| Compound | Symmetry | Method | Predicted energy band gap [eV] |
|---|---|---|---|
| Mg2SnGeN4 | Pc | ML-DD-r²SCANH with spin-orbit coupling | 3.68 |